At4 Bi2 O1(210) surface (P-1, No. 2)
functional: ML-r2SCAN+rVV10
surface energy σ: 0.20 J m-2